According to an ML model of a dielectric-dependent hybrid+SOC, SrHfO3/KTa0.5Nb0.5O3 on SrTiO3(001) (remark: this method failed a lab check) has a valence-band edge of SrHfO3 above that of KTa0.5Nb0.5O3 of -0.15 eV.